Surrogate-model predictions

{"formula": "monoclinic hafnium dioxide", "case": "interstitial Bi diffusion, q = +1", "xc": "ML-estimated r²SCAN", "migration barrier [eV]": 2.28}
{"formula": "diamond cubic silicon", "sg": "Fd-3m", "case": "Kᵢ–Se_Si pair", "xc": "estimated HSE", "pair binding energy (Se_Si[0] + Kᵢ[+] + e⁻ ⇌ (Se_Si–Kᵢ)[0], positive if bound) [eV]": 0.56}